Estimated by a model fitted to DFT

PdTe2 (0001) (P-3m1)/CdBr2 (0001) (P6_3mc) [4H polytype]
functional: surrogate r2SCAN+rVV10
remark: this method failed a lab check: work of separation
ideal work of separation: 0.27 J m-2

I-4 Ni3P(110) on Pm-3m LaPb3(111)
functional: surrogate r2SCAN+rVV10
ideal work of separation: 1.88 J m-2

MoB (001) (I4_1/amd)/CuTe (001) (Pmmn)
functional: surrogate r2SCAN+rVV10
ideal work of separation: 1.06 J m-2

HfB2 (0001) (P6/mmm)/Cs2GeF6 (111) (Fm-3m)
functional: surrogate r2SCAN+rVV10
remark: this method failed a lab check: work of separation
ideal work of separation: 2.03 J m-2

YNiSb (110) (F-43m)/AlP (110) (F-43m)
functional: surrogate r2SCAN+rVV10
ideal work of separation: 1.46 J m-2

BaMoO3 (100) (Pm-3m)/MoC (10-10) (P-6m2)
functional: surrogate r2SCAN+rVV10
ideal work of separation: 3.21 J m-2

V (110)/Cu2O (111)
functional: surrogate r2SCAN+rVV10
remark: this method failed a lab check: a work of adhesion's change between two substrates
ideal work of separation: 4.11 J m-2

Zr (10-10) (P6_3/mmc)/PbO (100) (Pbcm)
functional: surrogate r2SCAN+rVV10
remark: this method failed a lab check: work of separation
ideal work of separation: 1.53 J m-2

AgBr (100) (Fm-3m)/BaB2Se6 (001) (Cmce)
functional: surrogate r2SCAN+rVV10
ideal work of separation: 0.34 J m-2

I41/amd Mo2N(101) on P-3m1 Co2AlSi2(0001)
functional: surrogate r2SCAN+rVV10
ideal work of separation: 4.26 J m-2

P6/mmm MgB2(10-11) on R-3m Bi2Te3(0001)
functional: surrogate r2SCAN+rVV10
remark: this method failed a lab check: work of separation
ideal work of separation: 0.66 J m-2

CaF2 (111) (Fm-3m)/BeS (111)B (F-43m)
functional: surrogate r2SCAN+rVV10
ideal work of separation: 1.02 J m-2

V3Sb (110) (Pm-3n)/SrMg (110) (Pm-3m)
functional: surrogate r2SCAN+rVV10
ideal work of separation: 2.17 J m-2

InVO4 (010) (Cmcm)/SrGa2Te4 (010) (Cccm)
functional: surrogate r2SCAN+rVV10
ideal work of separation: 0.89 J m-2

Mo3Te4 (01-12) (R-3)/Mo5Ge3 (110) (I4/mcm)
functional: surrogate r2SCAN+rVV10
ideal work of separation: 1.65 J m-2

CuS (0001) (P6_3/mmc)/TiO2 (100) (P4_2/mnm)
functional: surrogate r2SCAN+rVV10
remark: this method failed a lab check: work of separation
ideal work of separation: 0.7 J m-2

Ti5Se4 (100) (I4/m)/Ni (110) (Fm-3m)
functional: surrogate r2SCAN+rVV10
ideal work of separation: 2.91 J m-2

ErMg (110) (Pm-3m)/ScAlN2 (100) (Pmc2_1) [wurtzite (11-20)]
functional: surrogate r2SCAN+rVV10
remark: this method failed a lab check: work of separation
ideal work of separation: 2.2 J m-2

LaS (100) (Fm-3m)/Tm (10-10) (P6_3/mmc)
functional: surrogate r2SCAN+rVV10
ideal work of separation: 1.4 J m-2

Tl(0001) on B-ended ScB2(11−21) (aluminium diboride structure)
functional: surrogate r2SCAN+rVV10
remark: this method has passed no lab check, and failed one on pairs that react
ideal work of separation: 1.44 J m-2

MgPd (110) (Pm-3m)/Dy (0001) (P6_3/mmc)
functional: surrogate r2SCAN+rVV10
ideal work of separation: 2.46 J m-2

Cu (100) (Fm-3m)/P2O5 (100) (Pnma)
functional: surrogate r2SCAN+rVV10
remark: this method failed a lab check: work of separation
ideal work of separation: 0.37 J m-2

LiZn (110) (Fd-3m)/InSe (0001) (R3m)
functional: surrogate r2SCAN+rVV10
remark: this method failed a lab check: work of separation
ideal work of separation: 0.52 J m-2

PtAl (100) (P2_13)/ZrGe2 (010) (Cmcm)
functional: surrogate r2SCAN+rVV10
ideal work of separation: 2.5 J m-2

YNi2 (111) (Fd-3m)/Cu (100) (Fm-3m)
functional: surrogate r2SCAN+rVV10
ideal work of separation: 3.09 J m-2

Ga (010)/Mo2B (101)
functional: surrogate r2SCAN+rVV10
remark: this method has passed no lab check, and failed one on pairs that react
ideal work of separation: 3.56 J m-2

NdHg (100) (Pm-3m)/ZrC (100) (Fm-3m)
functional: surrogate r2SCAN+rVV10
ideal work of separation: 2.18 J m-2

TbHg (100) (Pm-3m)/IrGe (001) (Pnma)
functional: surrogate r2SCAN+rVV10
ideal work of separation: 3.73 J m-2

Pd (100) (Fm-3m)/ZnSnF6 (11-20) (R-3)
functional: surrogate r2SCAN+rVV10
remark: this method failed a lab check: work of separation
ideal work of separation: 0.71 J m-2

ScPt (111) (Pm-3m)/La4Ti3O12 (0001) (R-3)
functional: surrogate r2SCAN+rVV10
remark: this method failed a lab check: work of separation
ideal work of separation: 1.9 J m-2

K (110)/RhSi (110)
functional: surrogate r2SCAN+rVV10
remark: this method has passed no lab check, and failed one on pairs that react
ideal work of separation: 1.28 J m-2

YSi2 (001) (I4_1/amd)/TiRe (111) (Pm-3m)
functional: surrogate r2SCAN+rVV10
ideal work of separation: 5.43 J m-2